Task: estimate the ML-DFT (r2SCAN) result for SrCdHf2O6(100) (space group Pmc21).
Answer: valence band maximum below the vacuum level 5.68 eV